Machine-learning estimates, not calculations

We ran ML-HSE06 on one Sn atom in place of a host C atom as a nearest neighbour of a single Sc atom replacing Si in 4H-SiC in P63mc and found that its energy lowering upon pairing, Sc_Si(0) + Sn_C(+2) + 2 h⁺ → Sc_Si–Sn_C(+4) is 1.53 eV.